CuC3N4H5S (P21/c, monoclinic) by ML-r2SCAN+rVV10 -> estimated electronic band gap 2.69 eV
Ca0.42Si0.32La0.26O1.45 glass by ML-r2SCAN+rVV10 (remark: a learned potential made the glass) -> formation energy per atom -3.38 eV atom⁻¹
Lu6HfGe2O15 (C2/m, monoclinic), at 300 K by ML-r2SCAN meta-GGA -> isotope-pure lattice thermal conductivity (LTC) 6.5 W m-1 K-1
crystalline Be3Os on an amorphous HfO2 substrate by ML-r2SCAN meta-GGA (remark: a learned potential made the glass; this method failed a lab check) -> effective work function 3.91 eV
amorphous Hf48Al26Zr26 oxide by ML-r2SCAN meta-GGA (remark: a learned potential made the glass) -> static k value 17.9
Bi2CoIrSe2 (P212121, orthorhombic), Bi vacancy diffusion, ion charge: 1, path: the easiest by ML-r2SCAN on a learned potential's paths -> E_m 1.69 eV
β-Al0.75Ga1.25O3/β-Al0.75In0.25GaO3 on β-Al1.25In0.5Ga0.25O3(010) by an ML model of a dielectric-dependent hybrid+SOC (remark: this method failed a lab check) -> valence band step from β-Al0.75In0.25GaO3 to β-Al0.75Ga1.25O3 0.02 eV
CaGeO3 (P-1, triclinic), vanadium-on-Ge substitution by ML-HSE06 hybrid DFT (remark: further charges may be stable) -> transition level ε(0/+1) measured from the VBM 3.15 eV